Estimated by a model fitted to DFT

Formula & Symmetry & System & Method & Remark & Result \\
\hline
HfZrO4 & Pc & S on O's site next to W on Hf's site, an ordered alloy & surrogate HSE06 & - & pairing energy (S$_{\mathrm{O}}^{••••}$ + W$_{\mathrm{Hf}}^{••}$ → (S$_{\mathrm{O}}$-W$_{\mathrm{Hf}}$)$^{••••••}$, energy cost of separating the pair) -0.71 eV \\
silicon carbide & P6$_3$mc, hexagonal & arsenic–vacancy pair moving on the silicon sublattice, 4H, -1 charge state & ML-HSE06 & - & migration barrier 4.33 eV \\
β-Ga2O3 & C2/m & W on Ga's site next to interstitial Fe & estimated HSE06 & shallow levels aren't counted & transition level ε(1+/0) measured from the VBM 3.77 eV \\
gallium arsenide & F$\bar{4}$3m, cubic & interstitial palladium diffusion, zinc-blende, neutral & ML-estimated HSE06 & - & migration barrier 0.34 eV \\
AlAs & F-43m & Ge migration by the interstitial mechanism, zinc-blende, charge +2 & ML-estimated r2SCAN & - & migration barrier 1.41 eV \\
polar orthorhombic hafnia & Pca2$_1$, orthorhombic & lanthanum at the hafnium position neighboring a missing hafnium atom (LaHf–VHf) & ML-predicted HSE06 & - & pairing energy (neutral pair from neutral constituents, energy cost of separating the pair) 1.28 eV \\
B4 zinc oxide & - & interstitial chromium neighboring interstitial nitrogen (Cr$_{\mathrm{i}}$–N$_{\mathrm{i}}$) & surrogate HSE06 & shallow levels aren't counted & transition level ε(2+/1+) measured from the VBM 1.25 eV \\
α-quartz silica & - & scandium at the silicon position neighboring interstitial beryllium (Sc$_{\mathrm{Si}}$–Be$_{\mathrm{i}}$) & ML-predicted HSE06 & - & pairing energy (neutral pair from neutral constituents, energy cost of separating the pair) 4.54 eV \\
rutile tin dioxide & - & calcium at the tin position neighboring interstitial hydrogen (Ca$_{\mathrm{Sn}}$–H$_{\mathrm{i}}$) & ML-HSE06 & - & pairing energy (Ca$_{\mathrm{Sn}}$′ + H$_{\mathrm{i}}^{•}$ → (Ca$_{\mathrm{Sn}}$-H$_{\mathrm{i}}$)$^{×}$, energy cost of separating the pair) 1.13 eV \\
Al2O3 & R-3c & Fe migration by the interstitial mechanism, corundum, charge +1 & estimated r2SCAN & - & migration barrier 2.57 eV \\
monoclinic zirconium dioxide & P2$_1$/c, monoclinic & hafnium at the zirconium position neighboring interstitial nickel (Hf$_{\mathrm{Zr}}$–Ni$_{\mathrm{i}}$) & ML-HSE06 & shallow levels aren't counted & transition level ε(2+/1+) measured from the VBM 2.2 eV \\
α-gallium nitride & - & silver at the gallium position neighboring interstitial oxygen (Ag$_{\mathrm{Ga}}$–O$_{\mathrm{i}}$) & surrogate HSE06 & - & pairing energy (Ag$_{\mathrm{Ga}}$′′ + O$_{\mathrm{i}}^{×}$ → (Ag$_{\mathrm{Ga}}$-O$_{\mathrm{i}}$)′′, energy cost of separating the pair) 0.19 eV \\